iron germanide (FeGe4) (C2/m, #12) | ML-r²SCAN | Drude plasma energy ħΩ_p: 2.7 eV
Mg4Zn4Ag3Au15 intermetallic (P-1, #2) | ML-r²SCAN | Drude plasma energy ħΩ_p: 6.0 eV